Estimated by a model fitted to DFT

Within surrogate HSE06, the Si-on-Hf substitution next to the Mo-on-Hf substitution in hafnon, HfSiO4 is found to have a charge-conserving binding energy for Mo_Hf(-2) + Si_Hf(-2) → Mo_Hf–Si_Hf(-4) of -0.58 eV.
Zinc at an aluminum site next to interstitial nickel in θ-Al2O3 was studied in surrogate HSE06, where its charge-neutral pair binding energy equals 3.71 eV.
Te(O) diffusing via V(O) in charge state 0 in Y2O3 (Ia-3) (bixbyite) was studied in surrogate r2SCAN, where its migration barrier equals 3.13 eV.
The Be_Mo-K_Mo complex in bulk 2H-MoS2 was studied in ML-HSE06 (remark: shallow levels aren't counted), where its -1/-2 ionization level above the VBM equals 0.79 eV.
Within ML-r2SCAN, As_F–V_F pair, q = +1 in CaF2 (Fm-3m) (fluorite-type) is found to have an energy barrier for diffusion (excluding formation) of 1.9 eV.
The 1NN complex of a single Sb atom replacing C with the Ga-on-C substitution in 4H-SiC was studied in ML-predicted HSE06 (remark: shallow levels aren't counted), where its energy of the +2/+1 transition below the conduction band bottom equals 2.55 eV.
The 1NN complex of Sc substituting for Zr with a single Si atom replacing Hf in HfZrO4 (Pc) (an ordered alloy) was studied in ML-HSE06 (remark: shallow levels aren't counted), where its transition level above valence band (+1/0) equals 0.76 eV.
A complex of B in place of one Zr atom and substitutional Cl on the O sublattice in monoclinic ZrO2 was studied in surrogate HSE06 (remark: shallow levels aren't counted), where its thermodynamic -1/-2 level above the valence band equals 5.04 eV.
The 1NN complex of F at an interstitial site with the Ag_In substitutional defect in zinc-blende InP was studied in ML-HSE06, where its binding energy for Ag_In(-2) + F_i(-1) → Ag_In–F_i(-3) equals -0.56 eV.
P_Ir–V_Ir pair in Ir (fcc) was studied in estimated r2SCAN, where its migration barrier equals 1.67 eV.
Within ML-HSE06, the Si_As substitutional defect and Sc at a site normally held by Ga on neighbouring sites in zinc-blende GaAs (F-43m) is found to have a binding energy (positive if they attract) (Fermi level at the conduction band's bottom) of -0.11 eV.
Within ML-estimated HSE06, the C_N-Cl_O complex in orthorhombic Si2N2O (remark: shallow levels aren't counted) is found to have a transition level above valence band (+1/0) of 1.72 eV.
A C atom occupying an O site paired with P on the O site in hexagonal La2O3 was studied in estimated HSE06, where its complex binding energy for total charge -3 equals -0.07 eV.
Substitutional Mn on the B sublattice paired with S in place of one N atom in c-BN was studied in surrogate HSE06 (remark: shallow levels aren't counted), where its distance of the +2/+1 level below the conduction band equals 5.02 eV.
Cadmium in place of one aluminum atom paired with an extra, interstitial copper atom in rhombohedral LaAlO3 (R-3c) was studied in surrogate HSE06, where its binding energy associated with Cd_Al(0) + Cu_i(+3) → Cd_Al–Cu_i(+3) equals 0.29 eV.
Within ML-predicted HSE06, the Mg_In-Te_O pair in InGaZnO4 (P2/m) (an ordered alloy) (remark: shallow levels aren't counted) is found to have a ε(0/-1) referenced to the valence band edge of 1.71 eV.